* Hg₃KCl₇ (C2/m): ML-r²SCAN+rVV10 CBM effective mass 0.5 m₀
* KSrNpSb2O7 (P21): ML-r²SCAN+rVV10 CBM effective mass 9 m₀
* SnHgNa₂S₄ (I4̄): ML-r²SCAN+rVV10 CBM effective mass 0.3 m₀
* ZnNb₃TaSrO₃F₁₀ (P2₁/c): ML-r2SCAN CBM effective mass 13 m₀
* AgLaTe₂ (P2₁/c): ML-r²SCAN+rVV10 CBM effective mass 0.6 m₀
* SnTiO₄ (I4₁md): ML-r2SCAN CBM effective mass 1.2 m₀
* WCa₂Na₃O₆ (C2/m): ML-r²SCAN+U CBM effective mass 5 m₀
* C8H12O2S (P21): ML-r²SCAN+rVV10 CBM effective mass 5 m₀